Approximate values from a learned model:

When AgThLiAs₂ [P3̄m1] is calculated with ML-r2SCAN, the ion-clamped dielectric constant (r²SCAN) is 13. We ran ML-r2SCAN on Bi₂Ag₃K₃ [R3̄m] and found that its electronic dielectric constant is 9.